Surrogate-model predictions

Fm-3m Rh(111) on I-42m Zr3GeO8(101); ML-estimated r2SCAN+rVV10 (remark: this method failed a lab check: work of separation); work of separation (WoS) 1.56 J/m2
hexagonal ZrB2 (11-20) covered by orthorhombic IrSi (011); ML-estimated r2SCAN+rVV10; work of separation (WoS) 4.69 J/m2
orthorhombic NiGe (101) covered by orthorhombic BaPd (010); ML-estimated r2SCAN+rVV10; work of separation (WoS) 1.67 J/m2
Pm-3m NbO(110) on Fm-3m Mg2Sn(111); ML-estimated r2SCAN+rVV10 (remark: this method failed a lab check: work of separation); work of separation (WoS) 1.36 J/m2
I4/mmm Pt2Si(100) on Fm-3m InTe(111); ML-estimated r2SCAN+rVV10; work of separation (WoS) 2.04 J/m2
interface between La (001) and delafossite-structured PdCoO2 (01−11); ML-estimated r2SCAN+rVV10 (remark: this method has passed no lab check, and failed one on pairs that react); interfacial cleavage energy 3.9 J/m2
interface between Nb (110) and FeB-structured TiSi (210); ML-estimated r2SCAN+rVV10 (remark: this method has passed no lab check, and failed one on pairs that react); interfacial cleavage energy 3.68 J/m2
R-3m AgInO2(01-12) on Fm-3m CaTe(100); ML-estimated r2SCAN+rVV10; work of separation (WoS) 0.9 J/m2
interface between Os (0001) and Sn-terminated 211 MAX-structured Ti2SnC (0001); ML-estimated r2SCAN+rVV10 (remark: this method has passed no lab check, and failed one on pairs that react); interfacial cleavage energy 3.67 J/m2
Li(110) on Na2O(111) (antifluorite structure); ML-estimated r2SCAN+rVV10 (remark: this method failed a lab check: a work of adhesion's change between two substrates); interfacial cleavage energy 0.62 J/m2
rhombohedral TlErS2 (0001) covered by tetragonal NbAs (001); ML-estimated r2SCAN+rVV10 (remark: this method failed a lab check: work of separation); work of separation (WoS) 1.27 J/m2
I-42m Cu2CdSnS4(001) on F-43m GaAs(110); ML-estimated r2SCAN+rVV10; work of separation (WoS) 0.45 J/m2
orthorhombic BiInO3 (110) covered by cubic YPd3 (100); ML-estimated r2SCAN+rVV10 (remark: this method failed a lab check: work of separation); work of separation (WoS) 1.72 J/m2
orthorhombic ZnSiN2 (100) covered by cubic Cu (111); ML-estimated r2SCAN+rVV10 (remark: this method failed a lab check: work of separation); work of separation (WoS) 2 J/m2
trigonal Ti6O (0001) covered by cubic BaMoO3 (111); ML-estimated r2SCAN+rVV10; work of separation (WoS) 2.98 J/m2
orthorhombic La3TaO7 (001) covered by orthorhombic IrGe (011); ML-estimated r2SCAN+rVV10 (remark: this method failed a lab check: work of separation); work of separation (WoS) 1.75 J/m2
cubic LiF (100) covered by orthorhombic Ir3Si4 (100); ML-estimated r2SCAN+rVV10 (remark: this method failed a lab check: work of separation); work of separation (WoS) 0.35 J/m2
P63/mmc Nb2GaC(10-10) on Pm-3m LaZn(110); ML-estimated r2SCAN+rVV10; work of separation (WoS) 1.95 J/m2
Cmcm AgCuS(010) on F-43m AlP(110); ML-estimated r2SCAN+rVV10; work of separation (WoS) 1.18 J/m2
orthorhombic Cu2HgSiS4 (110) covered by cubic ZrN (100); ML-estimated r2SCAN+rVV10 (remark: this method failed a lab check: work of separation); work of separation (WoS) 1.19 J/m2
rhombohedral AlF3 (0001) covered by tetragonal Mn2Au (110); ML-estimated r2SCAN+rVV10 (remark: this method failed a lab check: work of separation); work of separation (WoS) 0.74 J/m2
rhombohedral LaCuO2 (11-20) covered by cubic ZrN (100); ML-estimated r2SCAN+rVV10 (remark: this method failed a lab check: work of separation); work of separation (WoS) 1.47 J/m2
orthorhombic BaAu2P4 (001) covered by tetragonal Pt3Ge (112); ML-estimated r2SCAN+rVV10 (remark: this method failed a lab check: work of separation); work of separation (WoS) 2.06 J/m2
tetragonal CuInTe2 (110) covered by rhombohedral RbSmSe2 (0001); ML-estimated r2SCAN+rVV10; work of separation (WoS) 0.28 J/m2
cubic SrF2 (111) covered by tetragonal Ba2ZnN2 (101); ML-estimated r2SCAN+rVV10; work of separation (WoS) 0.31 J/m2
Pnma Ru2Si(010) on I4/m Nb5Te4(100); ML-estimated r2SCAN+rVV10; work of separation (WoS) 1.21 J/m2
F-43m CdSe(110) on Pnma Sr3GeO(100); ML-estimated r2SCAN+rVV10; work of separation (WoS) 1.08 J/m2
P4/mmm TaRu(111) on P-3m1 Rb2PtC2(10-10); ML-estimated r2SCAN+rVV10 (remark: this method failed a lab check: work of separation); work of separation (WoS) 0.6 J/m2
tetragonal Ba2CaWO6 (112) covered by rhombohedral CuAlO2 (01-12); ML-estimated r2SCAN+rVV10; work of separation (WoS) 1.15 J/m2
orthorhombic FeAl6 (111) covered by hexagonal La (0001); ML-estimated r2SCAN+rVV10; work of separation (WoS) 2.48 J/m2
Fdd2 PtF4(010) on R-3m NaRhO2(0001); ML-estimated r2SCAN+rVV10; work of separation (WoS) 2.31 J/m2
cubic NiSi2 (111) covered by hexagonal NiSb (10-11); ML-estimated r2SCAN+rVV10; work of separation (WoS) 2.34 J/m2